Machine-learning estimates for real and hypothetical materials (not first-principles results).

Calculations on Be9Lu2N8 in P63/mmc with ML-r2SCAN meta-GGA yield a modulus of elasticity in shear of 154 GPa.